Recall: the ML-estimated Poissons ratio of C2H5Ga9Te is 0.19.